Machine-learning estimates, not calculations

formula, method, remark, result
film of rhombohedral indium monoselenide (0001) on orthorhombic lanthanum chromite (110), ML-predicted r2SCAN+rVV10, -, ideal work of separation (W_sep) 0.36 J/m²
P63/mmc Pr(0001) on Pnma Pd3B(010), ML-predicted r2SCAN+rVV10, -, ideal work of separation (W_sep) 3.28 J/m²
thallium(0001)/BaO-ended barium zirconate (001) interface, ML-predicted r2SCAN+rVV10, this method failed a lab check: a work of adhesion's change between two substrates, separation work 0.56 J/m²
film of hexagonal Nb4AlC3(0001) on fcc platinum(111), ML-predicted r2SCAN+rVV10, -, ideal work of separation (W_sep) 5.75 J/m²
film of cubic germanium(100) on monoclinic Sb2AsS2(20-1), ML-predicted r2SCAN+rVV10, -, ideal work of separation (W_sep) 0.6 J/m²
film of tetragonal iron platinum (101) on cubic Ta3Al2C(100), ML-predicted r2SCAN+rVV10, -, ideal work of separation (W_sep) 3.74 J/m²
film of rhombohedral antimony(01-15) on trigonal silver subfluoride (01-11), ML-predicted r2SCAN+rVV10, -, ideal work of separation (W_sep) 0.82 J/m²
film of cubic niobium-tin(111) on hexagonal AuSn(0001), ML-predicted r2SCAN+rVV10, -, ideal work of separation (W_sep) 3.41 J/m²
film of orthorhombic platinum silicide (100) on hexagonal YCuO2(10-10), ML-predicted r2SCAN+rVV10, this method failed a lab check: work of separation, ideal work of separation (W_sep) 1.5 J/m²
film of bcc chromium(100) on cubic PdCu3(100), ML-predicted r2SCAN+rVV10, -, ideal work of separation (W_sep) 3.22 J/m²
I4/mmm MoSi2(101) on Cmcm YGe(010), ML-predicted r2SCAN+rVV10, -, ideal work of separation (W_sep) 2.75 J/m²
film of hexagonal nickel antimonide (0001) on orthorhombic Ag3Sn(100), ML-predicted r2SCAN+rVV10, -, ideal work of separation (W_sep) 2.34 J/m²
film of orthorhombic molybdenum diphosphide (010) on monoclinic Ba2Bi2O5(100), ML-predicted r2SCAN+rVV10, this method failed a lab check: work of separation, ideal work of separation (W_sep) 0.94 J/m²
Pnma TiSi(001) on I41/amd CaCrO4(100), ML-predicted r2SCAN+rVV10, this method failed a lab check: work of separation, ideal work of separation (W_sep) 1.58 J/m²
film of orthorhombic copper germanide (001) on hexagonal tungsten carbide (10-10), ML-predicted r2SCAN+rVV10, -, ideal work of separation (W_sep) 2.7 J/m²
I4/mmm Ba2SnO4(001) on R-3m KDyS2(10-14), ML-predicted r2SCAN+rVV10, -, ideal work of separation (W_sep) 1.03 J/m²
film of fcc nickel(100) on rhombohedral antimony(01-15), ML-predicted r2SCAN+rVV10, -, ideal work of separation (W_sep) 2.28 J/m²
Fd-3m Ti2C(111) on P-3m1 Ta2C(0001), ML-predicted r2SCAN+rVV10, -, ideal work of separation (W_sep) 6.11 J/m²
film of tetragonal Sr3Ti2O7(001) on triclinic CaGe2O5(010), ML-predicted r2SCAN+rVV10, -, ideal work of separation (W_sep) 0.6 J/m²
Pm-3m PdCu3(100) on Pm-3m TiTc(110), ML-predicted r2SCAN+rVV10, -, ideal work of separation (W_sep) 3.89 J/m²
film of orthorhombic cobalt digermanide (201) on hexagonal magnesium(0001), ML-predicted r2SCAN+rVV10, -, ideal work of separation (W_sep) 1.86 J/m²
film of hexagonal beryllium oxide (10-10) on hexagonal lanthanum bromide (11-20), ML-predicted r2SCAN+rVV10, -, ideal work of separation (W_sep) 0.22 J/m²
film of orthorhombic BaAu2P4(011) on hexagonal BaAgP(10-12), ML-predicted r2SCAN+rVV10, -, ideal work of separation (W_sep) 1.18 J/m²
film of monoclinic hafnium triselenide (001) on half-Heusler HoAuSn(110), ML-predicted r2SCAN+rVV10, -, ideal work of separation (W_sep) 1.34 J/m²